tetragonal YB<sub>4</sub> (100)/cubic CuBr (111)A stack / ML-r2SCAN+rVV10 with HSE06 band edges (remark: this method failed a lab check) / electron Schottky barrier: 0.9 eV